Within ML-r2SCAN+U, Ba15SbCu8Mo8O48 [Pm, monoclinic] is found to have an estimated band gap of 0.34 eV.
Ta3Ag [Pmmn, orthorhombic] was studied in ML-DFT-r2SCAN, where its plasma frequency equals 4.42 eV.
Rh(CrO)2(PO4)2·4H2O [I4/m, tetragonal] was studied in ML-r2SCAN+U and HSE06, where its electronic permittivity equals 3.18.
Within ML-r2SCAN+rVV10, NbSe2/monolayer MoTe2 is found to have a unrelaxed work of separation of 0.35 J/m².
Within ML-DFT-HSE06, Ni2PTe2 [P6_3/mmc, hexagonal] is found to have an estimated band gap of 0.00 eV.
A vacancy on the sulfur sublattice in SrIn2S4 [Fddd, orthorhombic] was studied in ML-DFT-HSE06 (remark: further charges may be stable), where its transition level above valence band (0/-1) equals 3.09 eV.
an amorphous SiO2/HfO2 gate stack with 75% Cs–25% P oxide dipole layer was studied in ML-DFT-r2SCAN (remark: a learned potential made the glass; this method failed a lab check; the HfO2 is largely crystalline), where its threshold shift equals -1.812 V.
RbAg2GaF6 [R-3, rhombohedral] was studied in ML-DFT-r2SCAN, where its hole mass equals 25.1 m_e.
Within ML-DFT-r2SCAN, the (3 3 1) PtF2 surface [Fm-3m, cubic] is found to have a surface energy of 0.33 J/m².
The (100) surface of BaPdGa [Pbcm] was studied in ML-DFT-r2SCAN, where its work function equals 2.08 eV.
TiNbSbO6 [P-1] was studied in ML-r2SCAN+U and HSE06, where its static dielectric constant equals 43.6.
Within ML-DFT-r2SCAN, CeOBr2 [P21/m] (remark: without LO-TO splitting) is found to have a highest zone-center phonon of 517 cm⁻¹.
amorphous Si88Ti6Y6 oxynitride with 37% N was studied in ML-DFT-HSE06 (remark: a learned potential made the glass), where its estimated gap with tail states equals 3.34 eV.
Within ML-DFT-r2SCAN, the dilute limit of Ta doping in Al is found to have a heat of solution from its element of -0.74 eV.
MgZn3S4 [P-4m2, tetragonal] was studied in ML-DFT-r2SCAN, where its hole mass equals 1.04 m_e.
Within ML-r2SCAN+rVV10, bilayer CaHCl (remark: this method failed a lab check) is found to have a work of separation of 0.363 J/m².